Estimates, from a fitted model

Columns: ML-estimated rigidity modulus [GPa]; ML-estimated room-temperature thermal conductivity [W/m·K]; ML-estimated melting temperature [K]
Lu0.03Ag0.97: 30 210 1220
RbCo2BF8: 21 1.55 920
gadolinium(II) oxide: 80 16.0 2836
GaNdSc: 32 4.38 1441
SrCoO2 (Fm-3m): 48 3.57 1807
NaNbCo2O6: 73 3.85 1601
Ni2SiH2O5: 52 4.73 1354
TaRh2: 90 11.3 2083
Pt0.9Ge0.1N0.94 (Fm-3m): 77 17.3 1323
Pr3Sb5S12: 21 0.87 1097
Zr2SiN: 100 29.5 2373
Ti0.84Nb0.16Se2: 24 2.60 1424
Mn2Si3O8: 68 3.77 1491
nickel(IV) oxide: 55 61 1279
Ni7Ag4Sn: 49 32.7 1240
Ba2Sn3O8 (C2/m): 44 4.38 1968
Ca2GeMoS7: 19 1.38 1187
Mg0.08Mn0.148Al1.99Zn0.592Fe0.18O4: 100 7.2 2017
Cd4P2.544Gd0.106 (R-3m): 24 2.08 1071
La0.86Bi1.14Te3: 20 0.84 1222
Zr3Si0.6Ge0.4C2: 120 22.4 2686
CsMgF3: 27 2.28 1124
H6TmP3O9: 16 1.80 635
Sn2LaS: 27 16.2 1357